Estimates, from a fitted model

For each compound: ML-estimated band gap [eV]; ML-estimated optical dielectric constant; ML-estimated bulk modulus K [GPa]; ML-estimated Young's modulus [GPa]
LiIn0.99Sc0.01I4O12 | 4.27 4.0 32 46.5
BaMg2N2 | 2.32 5.6 80 144
O15P4PtSb2 | 2.91 3.1 40 71
BaCo0.95Zn0.05SO | 1.33 5.2 66 84
La0.85Tb0.15PO4 | 7.83 3.2 120 137
In1.9Cu0.1Se2.6 | 1.38 7.2 32 38.3
As4Ni3Rb6S12 | 1.51 4.6 19 25.1
ordered Ba0.5Ca0.5RuO3 | 0.28 10 160 163
Li4Ti2Nb9BiO30 | 3.20 5.3 120 145
AgH8B0.05C2.95S3N5 | 3.37 3.3 11 13.0
K0.15Na0.85BeB3O6 (Pna21, orthorhombic) | 6.37 2.3 41 74
MgSr3Ta2O9 | 4.49 4.0 150 218
Rb2S4TlV | 1.98 4.8 20 22.8
NaO6SbZr2 | 3.73 4.2 100 132
Cu2GeNa2S4 | 2.42 5.3 43 51
K3Sb1.8In0.2Cl9 (P321) | 2.75 3.3 14 17.7
O6SmSr2Ta | 4.44 4.1 140 179
GdNaTe2 | 2.13 7.0 30 43.6
Tl2Zn3S4 | 2.50 6.5 40 51
Sb1.97Ga0.03Te3 | 0.31 49 35 46.1
GeO4SrZn (Ama2, orthorhombic) | 4.78 3.0 90 99
Ca2ClMgO3 (P4/nmm, tetragonal) | 5.23 3.2 90 117
Cu2K2O4Zr | 2.86 3.7 55 67
Ta2Mn3Cr3Te3O23 | 2.19 4.7 180 234